Compound & Symmetry & System & Method & Remark & Result \\
\hline
YBi2O4Cl & P4/mmm & - & ML-r2SCAN meta-GGA & - & ε_∞ 5.07 \\
stannite Ag2ZnSnS4 & - & substitutional arsenic on the sulfur site & ML-r²SCAN with HSE06 band edges & further charges may be stable & acceptor ionization energy (0/-) 1.10 eV \\
bilayer Hf2HTe2 & - & - & ML-r²SCAN+rVV10 & this method failed a lab check & separation energy per unit area 0.361 J/m² \\
Ru(0001) on Mo-ended Mo3Si(110) (A15 structure) & - & - & ML-r²SCAN+rVV10 & this method failed a lab check & interface separation energy 5.08 J/m² \\
a-SiO2/crystalline ScVN2 interface & - & - & ML-r2SCAN meta-GGA & a learned potential made the glass; this method failed a lab check & Φ_m,eff 3.56 eV \\
BePOF9 & Fd-3m & - & ML-r2SCAN meta-GGA & - & ΔE_f -2.41 eV per atom \\
MgF2 & P4_2/mnm & at 300 K & ML-r2SCAN meta-GGA & - & lattice thermal conductivity κ_l in the absence of isotopic disorder 23.5 W m-1 K-1 \\
magnesium selenide (100) [Fm-3m] grown on scandium disilicate (110) [C2/m], coincidence cell 2 & - & - & ML-r²SCAN+rVV10 with HSE06 band edges & - & valence band discontinuity ΔE_v (positive if higher in MgSe) 3.28 eV \\